Rough figures, taken from calculations and perturbed at random

At the approximate HSE06 level, a nearest-neighbor pair of the oxygen vacancy and gallium at an aluminum site in θ-Al2O3 (remark: Ga_Al–v_O(+2) has rearranged away from the named sites) shows a transition level below conduction band (+2/0) of 3.64 eV.
At the approximate HSE06 level, Si on Hf's site next to interstitial Li in monoclinic HfO2 shows an equilibrium binding energy at the host's own trapped hole's level of 0.27 eV.
At the approximate HSE06 level, Be on Ga's site next to O on As's site in zinc-blende GaAs shows a binding energy evaluated at mid-gap of 0.44 eV.
At the approximate HSE06 level, the first-neighbour pair formed by Li occupying one Ga site and C at a site normally held by Ga in wurtzite GaN [P63mc] (remark: the host may rearrange around C_Ga–Li_Ga(+2)) shows a Fermi-level-dependent binding energy at the valence band's top of 1.44 eV.
According to approximate HSE06, an O_N substitution next to a vacant nitrogen site in cubic BN (remark: O_N–v_N can rearrange into a lower defect; v_N can rearrange into a lower defect) has a fixed-charge binding energy for O_N(+1) + v_N(+1) → O_N–v_N(+2) of -0.94 eV.
At the approximate HSE06 level, Bi occupying one Si site paired with Ge occupying one Si site at nearest-neighbour distance in silicon shows a complex binding energy with E_F at mid-gap of -0.04 eV.
At the approximate HSE06 level, the first-neighbour pair formed by Sn at a site normally held by Si and one Ga atom in place of a host Si atom in α-quartz SiO2 shows a transition level above valence band (0/-1) of 1.57 eV.
At the approximate HSE06 level, the Al_In-C_O complex in bixbyite In2O3 [Ia-3] (remark: the host may rearrange around C_O(+4)) shows an association energy for Al_In(0) + C_O(+4) → Al_In–C_O(+4) of 0.69 eV.